Surrogate-model predictions

hafnium dioxide (HfO$_2$) in P2$_1$/c, tellurium interstitial migration, monoclinic, q=0 by surrogate DFT-r2SCAN => migration barrier 1.94 eV